Estimated by a model fitted to DFT

According to surrogate HSE06, Mg on Ti's site next to interstitial Cr in anatase TiO2 (I41/amd) has a binding energy of the complex for neutral defects (> 0 is attractive) of 4.83 eV. At the ML-predicted HSE06 level, the H_i–Cl_P center in zinc-blende InP (F-43m, #216) shows a binding energy of the complex for Fermi level at the conduction band minimum (> 0 is attractive) of 1.03 eV. According to ML-HSE06, the Vac_Al–Nb_Al center in sapphire (Al2O3) has a binding energy of the complex for Nb_Al[+2] + Vac_Al[0] ⇌ (Nb_Al–Vac_Al)[+2] (> 0 is attractive) of 0.98 eV. According to ML-predicted HSE06, the O_i–F_O center in low quartz (SiO2) (remark: shallow levels aren't counted) has a trap level Et − Ev (+1/0) of 1.49 eV. According to ML-HSE06, the Ni_i–Sn_Ge center in α-quartz GeO2 has a binding energy of the complex for neutral defects (> 0 is attractive) of 0.43 eV. According to ML-HSE06, the Be_i–Si_Hf center in baddeleyite-type HfO2 (remark: shallow levels aren't counted) has a trap level Et − Ev (−1/−2) of 5.24 eV. According to ML-estimated r2SCAN, hafnium diffusing interstitially in zinc-blende ZnSe (q = +3) has a migration barrier of 1.49 eV. At the ML-predicted HSE06 level, the Na_Ga–Ag_Ga center in zinc-blende GaAs (F-43m, #216) shows a binding energy of the complex for Ag_Ga[−2] + Na_Ga[−2] ⇌ (Ag_Ga–Na_Ga)[−4] (> 0 is attractive) of -1.08 eV. At the ML-predicted HSE06 level, the Ge_Sn–Ca_Sn center in rutile SnO2 (P42/mnm, #136) shows a binding energy of the complex for Fermi level in the middle of the gap (> 0 is attractive) of 0.26 eV. At the ML-predicted HSE06 level, the Li_Mg–Fe_Mg center in B1 MgO shows a binding energy of the complex for Fe_Mg[+2] + Li_Mg[−1] ⇌ (Fe_Mg–Li_Mg)[+1] (> 0 is attractive) of 1.03 eV. According to ML-HSE06, the Vac_Si–Se_C center in 4H-SiC (remark: shallow levels aren't counted) has a trap depth Ec − Et (−1/−2) of 0.63 eV. According to ML-estimated HSE06, iron diffusing interstitially in orthorhombic YF3 (q = +2) has a migration barrier of 1.61 eV. At the ML-predicted HSE06 level, In on Hf's site next to Ti on Si's site in HfSiO4 (I41/amd) shows a binding energy of the complex for In_Hf[−1] + Ti_Si[0] ⇌ (In_Hf–Ti_Si)[−1] (> 0 is attractive) of 0.15 eV. At the estimated HSE06 level, the Ni_i–Li_i center in diamond cubic Si (Fd-3m, #227) shows a binding energy of the complex for neutral defects (> 0 is attractive) of 0.08 eV. According to estimated HSE06, the Zn_Ge–Be_Ge center in diamond-cubic Ge (Fd-3m, #227) has a binding energy of the complex for Be_Ge[−2] + Zn_Ge[−2] + h⁺ ⇌ (Be_Ge–Zn_Ge)[−3] (> 0 is attractive) of -0.82 eV. According to ML-HSE06, Cl on O's site next to Zr on In's site in bixbyite In2O3 (Ia-3) has a binding energy of the complex for Cl_O[+1] + Zr_In[+1] ⇌ (Cl_O–Zr_In)[+2] (> 0 is attractive) of -0.59 eV.